Learned estimates of DFT results for known or invented materials:

At the ML model of a dielectric-dependent hybrid + spin-orbit coupling level, the interface of PbSn₀.₅Zr₀.₅O₃ with barium zirconate (substrate: YInO₃(001)) (remark: this method failed a lab check) shows a hole barrier from the first layer into the second of 0.99 eV.